Machine-learning estimates, not calculations

Within ML-estimated r²SCAN+rVV10, orthorhombic Pd3B(001) on top of tetragonal NbTe4(110) is found to have a work of separation per unit area of 1.43 J/m^2.
Within ML-estimated r²SCAN+rVV10, orthorhombic Pd3S(111) on top of cubic NiMnSb(111) is found to have a work of separation per unit area of 3.42 J/m^2.
Within ML-estimated r²SCAN+rVV10, antiperovskite Ti3AlN(110) on top of CsCl-type TbZn(110) is found to have a work of separation per unit area of 3.12 J/m^2.
C40 TaGe2(10-11) on top of C49 ZrSi2(010) was studied in ML-estimated r²SCAN+rVV10, where its work of separation per unit area equals 3.16 J/m^2.
1T-PdTe2(0001) on top of monoclinic As2Te3(001) was studied in ML-estimated r²SCAN+rVV10 (remark: this method failed a lab check: work of separation), where its work of separation per unit area equals 0.4 J/m^2.
P63/mmc Pt2Si3(0001) on P-3m1 CaZn2P2(0001) was studied in ML-estimated r²SCAN+rVV10 (remark: this method failed a lab check: work of separation), where its work of separation per unit area equals 1.94 J/m^2.
Within ML-estimated r²SCAN+rVV10, tetragonal VNi3(101) on top of cubic GaP(111)B (remark: this method failed a lab check: work of separation) is found to have a work of separation per unit area of 3.61 J/m^2.
the NiGe(111) (MnP structure)–NiAl(110) interface was studied in ML-estimated r²SCAN+rVV10 (remark: this method has passed no lab check, and failed one on pairs that react), where its interface separation energy equals 2.62 J/m^2.
Pm-3m LaSn3(100) on I4/mmm Ba3In2O6(001) was studied in ML-estimated r²SCAN+rVV10 (remark: this method failed a lab check: work of separation), where its work of separation per unit area equals 1.13 J/m^2.
Within ML-estimated r²SCAN+rVV10, Cmcm ScGe(111) on P-3m1 BaMg2Sb2(0001) (remark: this method failed a lab check: work of separation) is found to have a work of separation per unit area of 1.01 J/m^2.
Within ML-estimated r²SCAN+rVV10, orthorhombic Cu2GeTe3(121) on top of monoclinic MoO2(010) is found to have a work of separation per unit area of 0.49 J/m^2.
Within ML-estimated r²SCAN+rVV10, hexagonal Tm(0001) on top of cubic Mg2Sn(111) (remark: this method failed a lab check: work of separation) is found to have a work of separation per unit area of 1.7 J/m^2.
orthorhombic CuTe(001) on top of tetragonal ZnCN2(110) was studied in ML-estimated r²SCAN+rVV10 (remark: this method failed a lab check: work of separation), where its work of separation per unit area equals 0.27 J/m^2.
Within ML-estimated r²SCAN+rVV10, orthorhombic Cs2S3(010) on top of cubic SrTiO3(100) is found to have a work of separation per unit area of 0.63 J/m^2.
Pnma PdSi(011) on Cmcm TiSi2(010) was studied in ML-estimated r²SCAN+rVV10, where its work of separation per unit area equals 2.89 J/m^2.
fcc Ag(110) on top of fcc Rh(111) was studied in ML-estimated r²SCAN+rVV10, where its work of separation per unit area equals 2.82 J/m^2.
Within ML-estimated r²SCAN+rVV10, hexagonal HfB2(0001) on top of orthorhombic Y3Ge4(001) is found to have a work of separation per unit area of 3.69 J/m^2.
Within ML-estimated r²SCAN+rVV10, monoclinic Ni3Sn4(100) on top of orthorhombic BaCO3(001) (remark: this method failed a lab check: work of separation) is found to have a work of separation per unit area of 0.89 J/m^2.
Within ML-estimated r²SCAN+rVV10, cubic LaSb(100) on top of hexagonal V2AlC(0001) is found to have a work of separation per unit area of 2.45 J/m^2.
I4/m Zr5Te4(110) on C2/c LaNbO4(010) was studied in ML-estimated r²SCAN+rVV10 (remark: this method failed a lab check: work of separation), where its work of separation per unit area equals 0.86 J/m^2.
tetragonal CuGaS2(101) on top of cubic InSb(110) was studied in ML-estimated r²SCAN+rVV10, where its work of separation per unit area equals 0.46 J/m^2.
rhombohedral Bi(01-12) on top of β-BeO2H2(001) was studied in ML-estimated r²SCAN+rVV10 (remark: this method failed a lab check: work of separation), where its work of separation per unit area equals 0.26 J/m^2.
Within ML-estimated r²SCAN+rVV10, the SiO2(111) (α-cristobalite structure)–Be(0001) interface (remark: this method failed a lab check: a work of adhesion's change between two substrates) is found to have an interface separation energy of 0.52 J/m^2.
Within ML-estimated r²SCAN+rVV10, the Si3N4(0001) (β-silicon nitride structure)–Sr(001) interface (remark: this method failed its lab check) is found to have an interface separation energy of 1.78 J/m^2.
CsCl-type SmRh(110) on top of trigonal Hf2N2S(01-11) was studied in ML-estimated r²SCAN+rVV10 (remark: this method failed a lab check: work of separation), where its work of separation per unit area equals 1.92 J/m^2.
Within ML-estimated r²SCAN+rVV10, R-3m As(0001) on Fm-3m CaO(100) (remark: this method failed a lab check: work of separation) is found to have a work of separation per unit area of 0.46 J/m^2.
Within ML-estimated r²SCAN+rVV10, tetragonal Nb3B2(100) on top of cubic AlP(110) (remark: this method failed a lab check: work of separation) is found to have a work of separation per unit area of 2.67 J/m^2.
Fm-3m ScSe(100) on P63/mmc YCuO2(10-10) was studied in ML-estimated r²SCAN+rVV10 (remark: this method failed a lab check: work of separation), where its work of separation per unit area equals 0.92 J/m^2.
Within ML-estimated r²SCAN+rVV10, L21 Co2FeAl(110) on top of orthorhombic Hf3AlN(021) is found to have a work of separation per unit area of 4.15 J/m^2.
Within ML-estimated r²SCAN+rVV10, rhombohedral BaGeF6(11-20) on top of orthorhombic PtO2(110) is found to have a work of separation per unit area of 0.93 J/m^2.
Within ML-estimated r²SCAN+rVV10, CsCl-type YbPd(110) on top of cubic ScPt3(110) is found to have a work of separation per unit area of 3.56 J/m^2.
Within ML-estimated r²SCAN+rVV10, P3221 SiO2(10-10) on Pnnm FeP2(010) is found to have a work of separation per unit area of 2.28 J/m^2.